- (01-12) Ga2InV3O6 surface (No. 166): ML-DFT-r2SCAN tensile surface stress averaged over directions 0.4 N/m
- Cu3Mg2O8 (No. 2): ML-r2SCAN+U strongest infrared line 630 cm-1
- Ag6Cu4Zn9Mg6Ba15 (No. 12): ML-DFT-r2SCAN interband ε2 (1.25 eV) 26
- Al4RuLa (No. 51): ML-DFT-r2SCAN interband ε2 (1.25 eV) 22
- ScGd7O12 (No. 24), T = 300 K: ML-DFT-r2SCAN four phonon percent of heat carrying phonons scattering 2.4
- CdAg2SiTe2Se2 (No. 42): ML-r2SCAN+rVV10 formation energy with spin-orbit coupling -0.3 eV/atom
- Pt3UB (No. 99): ML-DFT-r2SCAN spin polarisation of current -29 %
- Cu2InHf4As (No. 187): ML-DFT-r2SCAN elastic constant (C44) 78 GPa
- Ag3Se2O5F3 (No. 221): ML-DFT-r2SCAN widest phonon gap 247 cm-1
- BiZn2Pt2 (No. 156): ML-DFT-r2SCAN reflectance (633 nm) 60 %
- BaMnF6 (R-3m): ML-r2SCAN+U distance to the next valence band of its spin 0.06 eV
- AlFeLiTe4 (No. 7): ML-DFT-r2SCAN plasmonic quality −ε1/ε2 at 633 nm 0.0